We used a machine-learned model to estimate what the named method would give for every value below; these are not calculations or measurements. Some random noise has been added.

Checked the surrogate DFT (r2SCAN) dopant segregation energy (positive if the dopant prefers the semiconductor interior to every interface site) for the Sc/SiGe(001) heterointerface hosting substitutional Al (remark: an idealized interface) and got about -1.2 eV.
[surrogate DFT (r2SCAN)] The minimum segregation energy (interface minus semiconductor interior, at the most favourable site) for Ti at an interstitial site at the interface that Si(110) forms with YZn (relaxed from COD 1541248) (remark: an idealized interface) is -2.1 eV.
Density functional theory with surrogate hybrid DFT (HSE06) puts the binding energy (positive if they attract) (between neutral defects) for Br on O's site next to Cd on Sr's site in tetragonal SrTiO3 (I4/mcm) at 1.5 eV.
Using surrogate DFT (r2SCAN), we find that the relaxed film-substrate work of separation for an interface holding Zr at an areal density of 8.3 nm^-2 between Bi(0001) and In₂O₃(110) (bixbyite structure) (remark: not checked against measurements) is 1.04 J/m^2.
The interfacial segregation energy that surrogate DFT (r2SCAN) assigns to one Co atom in an interstitial position in the interfacial region of V₃Ge (relaxed from COD 1538974)/Si(111) (remark: an idealized interface) is -2.5 eV.
Entry for the complex formed when Mo at an interstitial site joins the vacancy-centred Mg4V cluster in diamond cubic Si (Fd-3m, #227) (remark: all defects neutral): surrogate hybrid DFT (HSE06) interstitial-to-cluster binding energy = 2.4 eV.
